Estimates, from a fitted model

Each compound, then its ML-estimated index of refraction
RbTiF5 (rubidium titanium fluoride): 1.49
Pb0.872Ca0.3932Hg0.5898Sr0.147C2O6: 1.91
CaMg0.9Fe0.1SiO4: 1.63
FeH2TeO5: 2.01
Pb2CdO2F2 (C2/m): 2.11
KBiSi2O6: 1.76
Sr0.89Zn0.11O: 1.89
FeNO2F4 (P21/c, No. 14): 1.55